## CdBiSb (C2)
ML-r2SCAN+rVV10 results
bulk modulus B: 34 GPa

## Rb4In2S5 (P-1)
ML-r2SCAN+rVV10 results
bulk modulus B: 21 GPa

## Cu3MoSe4 (P-43m)
ML-r2SCAN+rVV10 results
bulk modulus B: 36 GPa

## ordered Sn0.25Si0.75O2 (I-4m2)
ML-r2SCAN results
bulk modulus B: 63 GPa